Rough figures, taken from calculations and perturbed at random

- monoclinic HfO2, Ba_Hf-Cu_i pair: approximate HSE06 +2/+1 charge-state transition energy above the VBM 0.9 eV